A fitted model's guesses for real and hypothetical materials.

[ML-r2SCAN with HSE06 band edges] MoN on Si(111) (remark: this method failed a lab check): electron barrier = 0.43 eV
[ML-r2SCAN with HSE06 band edges] Ti3Au on Si(100) (remark: this method failed a lab check): electron barrier = 0.29 eV
[ML-r2SCAN with HSE06 band edges] LaPt5 on Ga2AsSb(110) (remark: this method failed a lab check): electron barrier = 0.21 eV
[ML-r2SCAN with HSE06 band edges] ZrGa2 on Si(110), with interfacial Pd (remark: this method failed a lab check): electron barrier = 0.48 eV
[ML-r2SCAN with HSE06 band edges] Zr3Si2 on 3C-SiC(110) (remark: this method failed a lab check): electron barrier = 0.50 eV
[ML-r2SCAN with HSE06 band edges] ScCu on AlAs(001) (remark: this method failed a lab check): electron barrier = 0.49 eV
[ML-r2SCAN with HSE06 band edges] PdTe2 on BP(001) (remark: this method failed a lab check): electron barrier = 1.09 eV
[ML-r2SCAN with HSE06 band edges] ZrRu2 on H-terminated diamond(111) (remark: this method failed a lab check): electron barrier = 3.73 eV
[ML-r2SCAN with HSE06 band edges] ScRh3 on c-BN(110) (remark: this method failed a lab check): electron barrier = 2.96 eV
[ML-r2SCAN with HSE06 band edges] TaIr3 on c-BN(110) (remark: this method failed a lab check): electron barrier = 3.18 eV
[ML-r2SCAN with HSE06 band edges] ZrIr3 on Ge(001) (remark: this method failed a lab check): electron barrier = 0.51 eV
[ML-r2SCAN with HSE06 band edges] ErH2 on ZnO(000-1) (remark: this method failed a lab check; 4f levels left out): electron barrier = -0.01 eV